{"compound": "Fe₂Nb", "space_group": "Fd3̄m", "method": "ML-r2SCAN", "resistivity at 300 K [μΩ cm]": 42.3}
{"compound": "Cu₂Fe₃GeSiZn", "space_group": "P1", "method": "ML-PBEsol", "resistivity at 300 K [μΩ cm]": 60}
{"compound": "N₃TaZr₂", "space_group": "P3̄m1", "method": "ML-PBEsol + SOC", "resistivity at 300 K [μΩ cm]": 17.6}
{"compound": "Cu2HfAl", "space_group": "Fm-3m", "method": "ML-r2SCAN", "resistivity at 300 K [μΩ cm]": 12.5}
{"compound": "Cu6TlSe", "space_group": "Cmcm", "method": "ML-r2SCAN", "resistivity at 300 K [μΩ cm]": 16.7}
{"compound": "P₅SmZr₄", "space_group": "I4/m", "method": "ML-PBEsol", "resistivity at 300 K [μΩ cm]": 17.5}
{"compound": "YHf2N2", "space_group": "P-3m1", "method": "ML-r2SCAN", "resistivity at 300 K [μΩ cm]": 34.7}
{"compound": "AuSc₄Sn₄V₄", "space_group": "P4/mbm", "method": "ML-PBEsol + SOC", "resistivity at 300 K [μΩ cm]": 156}
{"compound": "Co₂HfSi₂", "space_group": "I4/mmm", "method": "ML-r2SCAN", "resistivity at 300 K [μΩ cm]": 12.0}
{"compound": "GeP₇Sc₁₄Sn₈Y₂", "space_group": "P3m1", "method": "ML-r2SCAN", "resistivity at 300 K [μΩ cm]": 30.4}
{"compound": "Ni2TaAg", "space_group": "Fm-3m", "method": "ML-r2SCAN", "resistivity at 300 K [μΩ cm]": 26.4}
{"compound": "Hf₁₈Sb₇Sc₃Zn₃", "space_group": "P6̄2m", "method": "ML-r2SCAN", "resistivity at 300 K [μΩ cm]": 68}